Values estimated by a neural network for materials that may not exist (not first-principles results)

film of C(100) (Fd-3m) on Al4C3(0001) (R-3m)
functional: ML-r2SCAN+rVV10 with HSE06 band edges
valence band offset of C with respect to Al4C3: 0.00 eV

R-3m CuAlO2(01-12) on Pm-3m SrZrO3(110)
functional: ML-r2SCAN+rVV10 with HSE06 band edges
valence band offset of CuAlO2 with respect to SrZrO3: 1.93 eV

film of MgCl2(0001) (P-3m1) on BaTiO3(100) (P4mm)
functional: ML-r2SCAN+rVV10 with HSE06 band edges
valence band offset of MgCl2 with respect to BaTiO3: -1.98 eV

film of SiS2(010) (Ibam) on ZrO2(111) (Fm-3m)
functional: ML-r2SCAN+rVV10 with HSE06 band edges
valence band offset of SiS2 with respect to ZrO2: 0.78 eV

film of Ag2SiO3(011) (P2_12_12_1) on BN(110) (F-43m)
functional: ML-r2SCAN+rVV10 with HSE06 band edges
valence band offset of Ag2SiO3 with respect to BN: 0.21 eV

film of Ca2Ge(100) (Pnma) on AlN(10-10) (P6_3mc)
functional: ML-r2SCAN+rVV10 with HSE06 band edges
valence band offset of Ca2Ge with respect to AlN: 3.23 eV

film of Ca3SnO(100) (Pm-3m) on BN(0001) (P6_3/mmc)
functional: ML-r2SCAN+rVV10 with HSE06 band edges
valence band offset of Ca3SnO with respect to BN: 5.15 eV

film of Na2O(110) (Fm-3m) on Ag2BaSnS4(001) (I222)
functional: ML-r2SCAN+rVV10 with HSE06 band edges
valence band offset of Na2O with respect to Ag2BaSnS4: -1.29 eV

film of Sc2S3(001) (Fddd) on ZnTe(110) (F-43m)
functional: ML-r2SCAN+rVV10 with HSE06 band edges
valence band offset of Sc2S3 with respect to ZnTe: -0.93 eV

film of AlGaAs2(112) (P-4m2) [zincblende (110)] on CdS(11-20) (P6_3mc)
functional: ML-r2SCAN+rVV10 with HSE06 band edges
valence band offset of AlGaAs2 with respect to CdS: 1.29 eV

F-43m ZnS(110) on I-42d CuInSe2(110)
functional: ML-r2SCAN+rVV10 with HSE06 band edges
valence band offset of ZnS with respect to CuInSe2: -1.20 eV

film of AlGaN2(100) (Pmc2_1) [wurtzite (11-20)] on Ba2BiSbO6(10-14) (R-3)
functional: ML-r2SCAN+rVV10 with HSE06 band edges
valence band offset of AlGaN2 with respect to Ba2BiSbO6: -0.47 eV